Estimates, from a fitted model

# ML-estimated formation enthalpy [eV/atom]
Ga₂TiO₅ = -2.6
Ag₃NaB₂TeO₈ = -1.5
Hg2Pb3Cl10 = -1.1
TmRhS3 = -1.4
Os4Ge5 = -0.12
B2Se3 = -0.23
Si₄Sb₁₇ = 0.00
LaCa₁₁ (#141) = -0.04
BeK₃H₅ = -0.33
Au₄C₃ = 0.63
Ni₂MgTe = -0.38
Be₂Mg₃F₁₀ = -3.8
Au₂In = -0.16
Zn₀.₆₉Co₀.₃₁O = -1.6
Sn₇Fe₃ = -0.02
Bi₅TeBr₃O₉ = -1.2